Estimates from a network trained on simulations for possibly hypothetical materials (not first-principles results).

MoNi4 contact on Ge (111); ML-r²SCAN with HSE06 band edges (remark: this method failed a lab check); Φ_Bn 0.62 eV
NiZn contact on AlN (10-10); ML-r²SCAN with HSE06 band edges (remark: this method failed a lab check); Φ_Bn 2.96 eV
K contact on H-terminated diamond (111); ML-r²SCAN with HSE06 band edges (remark: this method failed a lab check); Φ_Bn 3.64 eV
NbNi3 contact on O-terminated diamond (110); ML-r²SCAN with HSE06 band edges (remark: this method failed a lab check); Φ_Bn 3.57 eV